Values estimated by a neural network

Q: What does ML-r²SCAN give for V(Ga)^{×} in FeGaGe2 in Cmcm, No. 63 (Ga-rich)?
A: The energy of formation is 0.56 eV.